Surrogate-model predictions

ML-predicted r²SCAN+rVV10 predicts that Al3Sc(111) on OsO2(101) (rutile structure) (remark: this method has passed no lab check, and failed one on pairs that react) has an interfacial work of separation of 3.56 J m-2.
ML-predicted r²SCAN+rVV10 predicts that Ru(0001) in contact with Ti<sub>2</sub>N(111) (anti-rutile type) (remark: this method has passed no lab check, and failed one on pairs that react) has an interfacial work of separation of 4.02 J m-2.
ML-predicted r²SCAN+rVV10 gives Ca(111) in contact with V-terminated VB<sub>2</sub>(0001) (aluminium diboride type) (remark: this method has passed no lab check, and failed one on pairs that react) an interfacial work of separation of 2.13 J m-2.
ML-predicted r²SCAN+rVV10 predicts that Rh(001) on MoO3(100) (molybdite structure) (remark: this method failed a lab check: a work of adhesion's change between two substrates) has an interfacial work of separation of 1.32 J m-2.
ML-predicted r²SCAN+rVV10 predicts that P63/mmc Ta3AlC2(0001) on P63/mmc Zn(0001) has an interfacial work of separation of 3.37 J m-2.
ML-predicted r²SCAN+rVV10 gives V(110) on CaF2(110) (fluorite structure) (remark: this method failed a lab check: a work of adhesion's change between two substrates) an interfacial work of separation of 0.7 J m-2.
ML-predicted r²SCAN+rVV10 predicts that a Ti<sub>3</sub>AlC(100)/V<sub>2</sub>B<sub>3</sub>(111) junction has an interfacial work of separation of 3.87 J m-2.
ML-predicted r²SCAN+rVV10 predicts that a TaNi<sub>3</sub>(001)/cubic La(111) junction has an interfacial work of separation of 3.52 J m-2.
ML-predicted r²SCAN+rVV10 predicts that a NdSb(100)/Si(110) junction (remark: this method failed a lab check: work of separation) has an interfacial work of separation of 1.47 J m-2.
ML-predicted r²SCAN+rVV10 predicts that a ThP(100)/SiSe<sub>2</sub>(110) junction (remark: this method failed a lab check: work of separation) has an interfacial work of separation of 0.47 J m-2.
ML-predicted r²SCAN+rVV10 gives a Nb(110)/PrHg(110) junction an interfacial work of separation of 2.54 J m-2.
ML-predicted r²SCAN+rVV10 gives Sr(111) in contact with Mo-terminated Mo<sub>3</sub>Si(110) (A15 type) (remark: this method has passed no lab check, and failed one on pairs that react) an interfacial work of separation of 2.26 J m-2.